| crystal | symmetry | method | predicted band gap [eV] |
|---|---|---|---|
| NaGe$_{2}$As$_{2}$ | No. 166 | ML-r2SCAN+rVV10 | 0.00 |